ML-r2SCAN+rVV10 predicts that Ba6Bi2SbIr [P2_1/c] has a mh* of 2.34 m0.